{"compound": "C6H18Cl2MnN18O4", "space_group": "P3", "method": "ML-HSE06 hybrid DFT", "predicted band gap Eg [eV]": 4.7}
{"compound": "Ba9Sr4Ca2Mn8In3O36", "space_group": "P1, triclinic", "method": "ML-HSE06 hybrid DFT", "predicted band gap Eg [eV]": 2.5}
{"compound": "K2MoO2F4", "space_group": "C2/m", "method": "ML-HSE06 hybrid DFT", "predicted band gap Eg [eV]": 5.0}
{"compound": "Cs2CeCaCl8", "space_group": "P2/m, monoclinic", "method": "ML-HSE06 hybrid DFT", "predicted band gap Eg [eV]": 2.8}
{"compound": "C30H20Cd3P14S12", "space_group": "P-1", "method": "ML-HSE06 hybrid DFT", "predicted band gap Eg [eV]": 3.1}
{"compound": "Al16Ge8Te7S", "space_group": "Imm2, orthorhombic", "method": "ML-G0W0 with spin-orbit coupling", "predicted band gap Eg [eV]": 1.6}
{"compound": "AgRbLu2Br8", "space_group": "R-3, rhombohedral", "method": "ML-HSE06 hybrid DFT", "predicted band gap Eg [eV]": 4.7}
{"compound": "Cu3NbTeSe3", "space_group": "R3m, rhombohedral", "method": "ML-HSE06 hybrid DFT", "predicted band gap Eg [eV]": 1.9}
{"compound": "ScSnSbS5", "space_group": "P-1, triclinic", "method": "an ML model of an optimally tuned hybrid with spin-orbit coupling", "predicted band gap Eg [eV]": 1.7}
{"compound": "Sr2Zr5N8", "space_group": "C2/m", "method": "ML-HSE06 hybrid DFT", "predicted band gap Eg [eV]": 1.7}
{"compound": "K2Ag2SiS4", "space_group": "Fddd, orthorhombic", "method": "ML-HSE06 hybrid DFT", "predicted band gap Eg [eV]": 3.2}
{"compound": "CuFe2AsS2", "space_group": "Cc", "method": "ML-HSE06 hybrid DFT", "predicted band gap Eg [eV]": 1.1}
{"compound": "Ir2Zn2B", "space_group": "P4mm", "method": "ML-HSE06 hybrid DFT", "predicted band gap Eg [eV]": 0.0}
{"compound": "Na7Ga7Sn14P2O47", "space_group": "R3, rhombohedral", "method": "ML-HSE06 hybrid DFT", "predicted band gap Eg [eV]": 3.7}
{"compound": "CsCu3BrS4", "space_group": "P2, monoclinic", "method": "ML-HSE06 hybrid DFT", "predicted band gap Eg [eV]": 0.1}
{"compound": "Sr3Sc2HfC6", "space_group": "C2/m, monoclinic", "method": "ML-HSE06 hybrid DFT", "predicted band gap Eg [eV]": 0.0}
{"compound": "Cs12BaAt14", "space_group": "R-3, rhombohedral", "method": "ML-HSE06 hybrid DFT", "predicted band gap Eg [eV]": 4.0}
{"compound": "LiY2CuSe4", "space_group": "P21/c, monoclinic", "method": "ML-HSE06+D3", "predicted band gap Eg [eV]": 2.1}
{"compound": "MgTi2Ir3W6O25", "space_group": "R3", "method": "ML-HSE06 hybrid DFT", "predicted band gap Eg [eV]": 0.7}
{"compound": "Ag2Ni3F8", "space_group": "C2/m, monoclinic", "method": "ML-HSE06 hybrid DFT", "predicted band gap Eg [eV]": 3.9}
{"compound": "Pb4Lu2O7", "space_group": "P-42m, tetragonal", "method": "ML-HSE06 hybrid DFT", "predicted band gap Eg [eV]": 2.7}
{"compound": "AcIn2MoW2N9", "space_group": "C2, monoclinic", "method": "ML-HSE06 hybrid DFT", "predicted band gap Eg [eV]": 2.8}
{"compound": "CuMg2FeW4O16", "space_group": "P2/c, monoclinic", "method": "ML-HSE06 hybrid DFT", "predicted band gap Eg [eV]": 1.7}
{"compound": "Sr2VN3", "space_group": "Cmce, orthorhombic", "method": "ML-HSE06 hybrid DFT", "predicted band gap Eg [eV]": 2.5}
{"compound": "Co5AlTe2", "space_group": "I4/mmm", "method": "ML-HSE06 with spin-orbit coupling", "predicted band gap Eg [eV]": 0.0}
{"compound": "CuAgSiTe4", "space_group": "I-4, tetragonal", "method": "ML-HSE06 hybrid DFT", "predicted band gap Eg [eV]": 0.0}
{"compound": "PuNb2O8", "space_group": "P21", "method": "ML-HSE06 hybrid DFT", "predicted band gap Eg [eV]": 2.9}
{"compound": "MgBeGa3As3S2", "space_group": "Cm", "method": "ML-HSEsol", "predicted band gap Eg [eV]": 2.0}
{"compound": "Ca2Np3SCl12F5", "space_group": "R-3, rhombohedral", "method": "ML-HSE06 hybrid DFT", "predicted band gap Eg [eV]": 2.6}
{"compound": "C5H12F5N2P", "space_group": "Cc, monoclinic", "method": "ML-HSE06 hybrid DFT", "predicted band gap Eg [eV]": 6.2}
{"compound": "Cs2In2AlGe2As", "space_group": "Cc, monoclinic", "method": "ML-HSE06 hybrid DFT", "predicted band gap Eg [eV]": 0.9}
{"compound": "Pb2ZnSi2O7", "space_group": "P-421m, tetragonal", "method": "ML-HSE06+D3", "predicted band gap Eg [eV]": 4.3}